Estimated by a model fitted to DFT

| Compound | System | Functional | Remark | Result |
|---|---|---|---|---|
| zinc-blende AlAs | complex of an extra, interstitial Ni atom and a Ni_i interstitial | ML-estimated HSE06 | shallow levels aren't counted | (+2/+1) level measured from the valence band maximum 0.34 eV |
| bixbyite Y2O3 | nearest-neighbor pair of Zn replacing an Y atom and As in place of one O atom | ML-predicted HSE06 | shallow levels aren't counted | location of ε(0/-1) above the valence band edge 2.86 eV |